Crystal, Space group, Theory, Spin polarization ratio at the Fermi energy (absolute value) [%]
orthorhombic YFeIn2, Cmcm, ML-r²SCAN, 11.3